Surrogate-model predictions

[ML-estimated r²SCAN+rVV10] P6/mmm FeSn(20-21) on R-3m MgB9N(01-15) (remark: this method failed a lab check: work of separation): work of separation = 2.62 J/m²
[ML-estimated r²SCAN+rVV10] LaZn (110)/NiAl (110): work of separation = 2.34 J/m²
[ML-estimated r²SCAN+rVV10] ZrH2 (101)/Ni (110): work of separation = 3.36 J/m²
[ML-estimated r²SCAN+rVV10] YGa2 (0001)/V2O5 (001) (remark: this method failed a lab check: work of separation): work of separation = 4.68 J/m²
[ML-estimated r²SCAN+rVV10] P63/mmc TaS2(0001) on R-3m KLaO2(0001) (remark: this method failed a lab check: work of separation): work of separation = 0.47 J/m²
[ML-estimated r²SCAN+rVV10] AgAuF4 (110)/Cu2GeSe3 (010): work of separation = 0.68 J/m²
[ML-estimated r²SCAN+rVV10] P42/mnm V8N(110) on Fd-3m LaMg2(110): work of separation = 2.77 J/m²
[ML-estimated r²SCAN+rVV10] Au (111)/TaNi3 (010): work of separation = 3.46 J/m²
[ML-estimated r²SCAN+rVV10] P6/mmm YCu5(0001) on R-3m Bi3Se4(0001): work of separation = 2.12 J/m²
[ML-estimated r²SCAN+rVV10] Pb2ZrTiO6 (110) [perovskite (100)]/InGaP2 (001) [zincblende (100)]: work of separation = 1.32 J/m²
[ML-estimated r²SCAN+rVV10] Ca (111)/Sr3Ti2O7 (001) (remark: this method failed a lab check: work of separation): work of separation = 0.93 J/m²
[ML-estimated r²SCAN+rVV10] Pnnm InS(101) on Fm-3m Rb2PtCl6(111): work of separation = 0.37 J/m²
[ML-estimated r²SCAN+rVV10] ZnAl2O4 (100)/NdOCl (001): work of separation = 1.64 J/m²
[ML-estimated r²SCAN+rVV10] NbRh3 (110)/hexagonal MoTe2 (0001) (remark: this method failed a lab check: work of separation): work of separation = 1.71 J/m²
[ML-estimated r²SCAN+rVV10] LaMg3 (110)/α-W (110): work of separation = 3.03 J/m²
[ML-estimated r²SCAN+rVV10] Pa (110)/NiF2 (100) (remark: this method failed a lab check: work of separation): work of separation = 1.27 J/m²
[ML-estimated r²SCAN+rVV10] P63/mmc Hf(0001) on P-3m1 Ba5Nb4O15(0001) (remark: this method failed a lab check: work of separation): work of separation = 1.75 J/m²
[ML-estimated r²SCAN+rVV10] MgPd (110)/Ti3O (0001): work of separation = 3.33 J/m²
[ML-estimated r²SCAN+rVV10] W2C (111)/Mo (110): work of separation = 5.07 J/m²
[ML-estimated r²SCAN+rVV10] W2B (211)/NbRu (111): work of separation = 5.31 J/m²
[ML-estimated r²SCAN+rVV10] CoAl (110)/Bi2Se3 (0001) (remark: this method failed a lab check: work of separation): work of separation = 1.14 J/m²
[ML-estimated r²SCAN+rVV10] PaN (111)/CaAg (001): work of separation = 1.92 J/m²
[ML-estimated r²SCAN+rVV10] BaHCl (001)/Zr2N2S (0001): work of separation = 0.38 J/m²
[ML-estimated r²SCAN+rVV10] ScPt (110)/Mg (0001): work of separation = 1.86 J/m²